Estimated by a model fitted to DFT

Compound; Space group; System; Theory; Remark; Result
theta-Al2O3; C2/m; vacancy of O next to interstitial Cr; ML-estimated HSE06; shallow levels aren't counted; thermodynamic charge transition level (+1/0) from the valence band 4.69 eV
polar orthorhombic HfO2; Pca21; Zr on the Hf site beside Se at an O site; ML-predicted HSE06; -; fixed-charge binding energy for Se_O(0) + Zr_Hf(0) → Se_O–Zr_Hf(0) 0.04 eV